CeNa₂O₉Si₃ in Cm, no. 8 | ML-r2SCAN meta-GGA | hole eff. mass 6.1 m0